Estimates for ideal, clean interfaces

With ML-estimated r²SCAN+rVV10, we obtain for R-3m HgIn(10-14) on Cmcm ZrSi2(010) a work of separation of 2.02 J/m².

Calculations on P21/m ZrSe3(101) on Cmc21 Bi2SiO5(100) with ML-estimated r²SCAN+rVV10 yield a work of separation of 0.59 J/m².

Calculations on a tetragonal ZrS (001)/cubic TbNiSb (110) junction with ML-estimated r²SCAN+rVV10 (remark: this method failed a lab check: work of separation) yield a work of separation of 1.09 J/m².

With ML-estimated r²SCAN+rVV10, we obtain for Fm-3m ThSe(100) on Fddd TiGe2(001) a work of separation of 1.93 J/m².

With ML-estimated r²SCAN+rVV10, we obtain for R-3m PtCoO2(01-12) on Fm-3m NiO(100) (remark: this method failed a lab check: work of separation) a work of separation of 1.99 J/m².

With ML-estimated r²SCAN+rVV10, we obtain for P41212 SiO2(001) on P4/nmm BaHI(001) a work of separation of 0.56 J/m².

Calculations on Fm-3m PtIn2(110) on Pnma CaZrO3(100) with ML-estimated r²SCAN+rVV10 (remark: this method failed a lab check: work of separation) yield a work of separation of 0.94 J/m².

Calculations on a hexagonal Cd (0001)/hcp Er (10-10) junction with ML-estimated r²SCAN+rVV10 yield a work of separation of 1.96 J/m².

Calculations on a tetragonal Ba2PbO4 (001)/tetragonal ZrO2 (100) junction with ML-estimated r²SCAN+rVV10 yield a work of separation of 1.35 J/m².

Calculations on Fm-3m Ir(110) on Pnma GeSe(100) with ML-estimated r²SCAN+rVV10 (remark: this method failed a lab check: work of separation) yield a work of separation of 2.78 J/m².

Calculations on a cubic ScAl3 (110)/α-Pt2Si (112) junction with ML-estimated r²SCAN+rVV10 yield a work of separation of 3.4 J/m².

With ML-estimated r²SCAN+rVV10, we obtain for a cubic Ba3SnO (100)/rutile IrO2 (101) junction a work of separation of 2.46 J/m².

With ML-estimated r²SCAN+rVV10, we obtain for a bcc Nb (111)/hexagonal ScB2 (10-11) junction a work of separation of 3.64 J/m².

Calculations on Pm-3m KHgF3(100) on Fm-3m Ar(100) with ML-estimated r²SCAN+rVV10 yield a work of separation of 0.15 J/m².

With ML-estimated r²SCAN+rVV10, we obtain for a proustite Ag3AsS3 (11-20)/rock-salt LiI (100) junction a work of separation of 0.35 J/m².

With ML-estimated r²SCAN+rVV10, we obtain for a tetragonal Mo3B2 (201)/orthorhombic BaPbO3 (121) junction (remark: this method failed a lab check: work of separation) a work of separation of 3.68 J/m².

With ML-estimated r²SCAN+rVV10, we obtain for P63/mmc PtSb(10-10) on Fm-3m Na2S(110) (remark: this method failed a lab check: work of separation) a work of separation of 0.53 J/m².

With ML-estimated r²SCAN+rVV10, we obtain for a cubic ZrB12 (110)/orthorhombic GdAlO3 (100) junction (remark: this method failed a lab check: work of separation) a work of separation of 2.54 J/m².

Calculations on an orthorhombic YSi (001)/hexagonal Tc (10-11) junction with ML-estimated r²SCAN+rVV10 yield a work of separation of 3.41 J/m².

Calculations on Im-3m K(110) on P63/mmc Cd(10-11) with ML-estimated r²SCAN+rVV10 yield a work of separation of 0.81 J/m².

Calculations on Pm-3m ThRh3(100) on Pmn21 Cu2CdSiSe4(010) with ML-estimated r²SCAN+rVV10 (remark: this method failed a lab check: work of separation) yield a work of separation of 2.33 J/m².

Calculations on an orthorhombic VB (010)/tetragonal LuPO4 (110) junction with ML-estimated r²SCAN+rVV10 (remark: this method failed a lab check: work of separation) yield a work of separation of 1.41 J/m².

With ML-estimated r²SCAN+rVV10, we obtain for a MAX-phase Ti2GaN (10-10)/TiO2 (110) [P42/mnm] junction (remark: this method failed a lab check: work of separation) a work of separation of 1.81 J/m².

Calculations on an orthorhombic Ru4Si3 (001)/cubic TiN (100) junction with ML-estimated r²SCAN+rVV10 yield a work of separation of 2.2 J/m².